| Crystal | Functional | Result |
|---|---|---|
| Fm-3m K2Te(110) on P2/c LuTaO4(11-1) | ML-r2SCAN+rVV10 with HSE06 band edges | CBO (K₂Te relative to LuTaO₄) -0.17 eV |
| P2₁/m TiS₃(001)/P3₁21 GeO₂(101̄1) | ML-r2SCAN+rVV10 with HSE06 band edges | CBO (TiS₃ relative to GeO₂) -1.06 eV |
| Pnma SrCaSi(100)/R3̄m CuGaO₂(011̄2) | ML-r2SCAN+rVV10 with HSE06 band edges | CBO (SrCaSi relative to CuGaO₂) 0.26 eV |
| P2₁/c Ba₂Bi₂O₅(100)/Fd3̄m Si(100) | ML-r2SCAN+rVV10 with HSE06 band edges | CBO (Ba₂Bi₂O₅ relative to Si) 0.11 eV |